## tetragonal Sc$_4$Ru$_5$Mg in No. 123
ML-r2SCAN results
incompressibility K: 144 GPa